Estimated by a model fitted to DFT

antifluorite Ir2P(100)/cubic RuAl(110) stack; ML-predicted r²SCAN+rVV10; work of separation: 5.04 J/m²
Pm-3m LaSn3(110) on Fm-3m Ir(111); ML-predicted r²SCAN+rVV10; work of separation: 2.99 J/m²
orthorhombic ZrGe2(010)/cubic PbTiO3(100) stack; ML-predicted r²SCAN+rVV10 (remark: this method failed a lab check: work of separation); work of separation: 2.57 J/m²
Pnma ZrPtGe(001) on I4/mmm ZrH2(101); ML-predicted r²SCAN+rVV10; work of separation: 2.49 J/m²
I4/mmm Pt2Si(101) on I4/mmm TiAl3(101); ML-predicted r²SCAN+rVV10; work of separation: 3.45 J/m²
hexagonal Sc5Si3(0001)/hexagonal MnTe(10-10) stack; ML-predicted r²SCAN+rVV10 (remark: this method failed a lab check: work of separation); work of separation: 1.7 J/m²
bcc Nb(100)/rhombohedral Ga3PO7(11-20) stack; ML-predicted r²SCAN+rVV10 (remark: this method failed a lab check: work of separation); work of separation: 3.47 J/m²
rhombohedral Ni3Se2(01-12)/hexagonal Co(0001) stack; ML-predicted r²SCAN+rVV10; work of separation: 2.06 J/m²
orthorhombic ScSi(010)/B2 YAg(110) stack; ML-predicted r²SCAN+rVV10; work of separation: 1.94 J/m²
P-31m Ta2N(10-10) on Pm-3m TbMg(110); ML-predicted r²SCAN+rVV10; work of separation: 2.82 J/m²
I4/mmm Ba2HfS4(001) on Pnna GeAsSe(001); ML-predicted r²SCAN+rVV10; work of separation: 0.32 J/m²
tetragonal FePt(001)/fcc Ag(100) stack; ML-predicted r²SCAN+rVV10; work of separation: 2.73 J/m²
tetragonal W5Si3(100)/cubic BeS(100) stack; ML-predicted r²SCAN+rVV10 (remark: this method failed a lab check: work of separation); work of separation: 1.82 J/m²
L12 ThRh3(100)/orthorhombic SrZrO3(010) stack; ML-predicted r²SCAN+rVV10 (remark: this method failed a lab check: work of separation); work of separation: 2.42 J/m²
fcc Au(111)/L10 MnPt(001) stack; ML-predicted r²SCAN+rVV10; work of separation: 3.35 J/m²
R-3c AlF3(11-20) on P4mm BaTiO3(100); ML-predicted r²SCAN+rVV10; work of separation: 0.82 J/m²